None of the values below was calculated or measured; each is a machine-learned estimate of what the named method would yield. Some random noise has been added.

Estimated hybrid DFT (HSE06) puts the binding energy E_b (energy released on pairing) for neutral pair from neutral constituents for the Pd_Zr-Bi_O complex in HfZrO4 (HZO) (Pc, no. 7, an ordered alloy) at about 5.33 eV.
With exchange and correlation described by estimated hybrid DFT (HSE06), the binding energy (neutral defects, positive = bound) for the V_Sr-Ca_Ti complex in antiferrodistortive STO is -1.5 eV.
The table lists the estimated DFT (r2SCAN) work of separation (relaxed separated slabs minus the joined interface, per unit area, with the impurity on its preferred side) for AgMg(110) on rutile-type IrO2(100) with boron impurities at 1.4e15 cm⁻² trapped beneath the film (remark: not checked against measurements) as about 2.2 J/m^2.
The estimated hybrid DFT (HSE06) number for the E_bind (neutral defects, positive = bound) of an In–Al defect pair (InGe–AlGe) in Ge is about 0.03 eV.
Q: What is the estimated DFT (r2SCAN) relaxed work of separation (cost per unit area of detaching the film, with the impurity on the more favourable face) for CuZn(110)/rock salt-type ZrN(001) with an amount of carbon equivalent to 0.56 ML between film and substrate (remark: not checked against measurements)? A: 1.3 J/m^2.
The Eb (positive means attraction) for neutral defects that estimated hybrid DFT (HSE06) assigns to the Se_Si-Na_i associate in diamond cubic elemental silicon is 0.82 eV.
Checked the estimated hybrid DFT (HSE06) binding energy (positive if bound) for neutral pair from neutral constituents for the (As_Si–Co_Si) defect complex in zinc-blende Si0.5Ge0.5 (ordered alloy structure) and got 1.4 eV.
Entry for a N interstitial defect next to a Cu substitutional on In in ZB indium(III) phosphide: estimated hybrid DFT (HSE06) E_bind (> 0 is attractive) for neutral defects = about 1.2 eV.
